Estimates for ideal, clean interfaces

surrogate r2SCAN+rVV10 gives NiAl(110) (Pm-3m)/MgWO4(110) (P2/c) (remark: this method failed a lab check: work of separation) a separation work of 1 J/m^2.

surrogate r2SCAN+rVV10 predicts that Zn2V2O7(110) (C2/m)/Ca2ZnN2(110) (I4/mmm) has a separation work of 1.1 J/m^2.

surrogate r2SCAN+rVV10 predicts that a TiN(001) coating on α-MoB-type MoB(110) (remark: this method has passed no lab check, and failed one on pairs that react) has an ideal work of separation (W_sep) of 1.9 J/m^2.

surrogate r2SCAN+rVV10 gives Li(100) (Im-3m)/ScNi2(100) (Fd-3m) a separation work of 2.2 J/m^2.